A fitted model's guesses for possibly hypothetical materials (not first-principles results).

With ML-PBEsol, we obtain for TaZrC2 in R-3m, no. 166 an intrinsic resistivity at 300 K of 13.7 μΩ-cm. With ML-r2SCAN, we obtain for Hf4SiC2 in P4_2/mnm, no. 136 an intrinsic resistivity at 300 K of 42.6 μΩ-cm.